{"formula": "Ba2Pt6AlP", "sg": "R-3m", "xc": "ML-DFT-r2SCAN", "formation energy [eV per atom]": -0.90}
{"formula": "In4As2S3", "sg": "P-6m2", "xc": "ML-r2SCAN+rVV10", "estimated band gap [eV]": 0.47}